Values estimated by a neural network (not simulated directly).

| Compound | Method | Remark | Conduction-band offset ΔEc (Si₀.₉Hf₀.₁O₂ relative to InGaAs₂) [eV] |
|---|---|---|---|
| InGaAs₂/a-Si₀.₉Hf₀.₁O₂ interface | ML-r2SCAN with hybrid band edges | a learned potential made the glass; this method failed a lab check | 4.6 |